Surrogate-model predictions

ML-hybrid DFT (HSE06) run on wurtzite gallium nitride, defect pair of a substitutional silver impurity at the gallium site and a substitutional phosphorus impurity at the gallium site (remark: shallow levels aren't counted) finished: transition level ε(+1/+2) measured from the VBM = 0.14 eV
ML-predicted hybrid DFT (HSE06) run on β-gallium oxide (C2/m, monoclinic), defect pair of a native gallium interstitial and a lithium interstitial defect (remark: shallow levels aren't counted) finished: transition level ε(+2/+4) measured down from the CBM = 0.97 eV
estimated hybrid DFT (HSE06) run on diamond cubic Si (Fd-3m), Ag on Si's site next to interstitial Li (remark: shallow levels aren't counted) finished: transition level ε(-2/-1) measured from the VBM = 1.12 eV
ML-DFT (r2SCAN) run on zinc-blende boron nitride (F-43m, cubic), potassium diffusing interstitially, singly positive finished: migration barrier = 1.76 eV
surrogate hybrid DFT (HSE06) run on molybdenite (molybdenum disulfide) (P6_3/mmc, hexagonal), defect pair of a hydrogen interstitial defect and a lithium interstitial defect finished: association energy for EF at the CBM (positive = bound) = 0.92 eV
surrogate DFT (r2SCAN) run on fluorite-type cobalt disilicide (Fm-3m, cubic), diffusion of silicon-site antimony via silicon vacancies finished: migration barrier = 2.04 eV
ML-estimated hybrid DFT (HSE06) run on monoclinic ZrO2 (P21/c), Se on O's site next to Sr on Zr's site finished: association energy for (Se_O–Sr_Zr)′′ from Se_O^× + Sr_Zr′′ (positive = bound) = 0.39 eV
surrogate hybrid DFT (HSE06) run on ferroelectric orthorhombic hafnium oxide, defect pair of a substitutional potassium impurity at the hafnium site and a missing oxygen atom (remark: shallow levels aren't counted) finished: transition level ε(-5/-3) measured from the VBM = 5.77 eV
ML-predicted hybrid DFT (HSE06) run on anatase TiO2 (I41/amd), Be on Ti's site next to Se on O's site (remark: shallow levels aren't counted) finished: transition level ε(+2/+4) measured down from the CBM = 1.93 eV
ML-estimated DFT (r2SCAN) run on YF3 (Pnma), Sb migration by the interstitial mechanism, orthorhombic, charge -1 finished: migration barrier = 0.68 eV
ML-estimated hybrid DFT (HSE06) run on quartz-type germanium dioxide, defect pair of a substitutional magnesium impurity at the germanium site and a potassium interstitial defect (remark: shallow levels aren't counted) finished: transition level ε(-1/0) measured from the VBM = 2.26 eV
surrogate hybrid DFT (HSE06) run on cubic zinc selenide, defect pair of a substitutional fluorine impurity at the selenium site and a substitutional phosphorus impurity at the selenium site finished: association energy for (F_Se–P_Se)^× from F_Se^• + P_Se′ (positive = bound) = 0.57 eV
ML-hybrid DFT (HSE06) run on alpha-Al2O3 (R-3c), B on Al's site next to interstitial Mn finished: association energy for (B_Al–Mn_i)^• from B_Al^× + Mn_i^• (positive = bound) = 1.43 eV
ML-predicted hybrid DFT (HSE06) run on wurtzite AlN (P63mc), Hf on Al's site next to P on N's site (remark: shallow levels aren't counted) finished: transition level ε(-1/0) measured from the VBM = 5.2 eV
estimated hybrid DFT (HSE06) run on CuAu-type InGaAs2, defect pair of a substitutional bromine impurity at the arsenic site and a substitutional zinc impurity at the indium site, compositionally ordered alloy finished: association energy for EF at the VBM (positive = bound) = 0.75 eV
ML-predicted hybrid DFT (HSE06) run on 3C-SiC (F-43m), As on C's site next to interstitial Fe finished: association energy for neutral defects (positive = bound) = 0.14 eV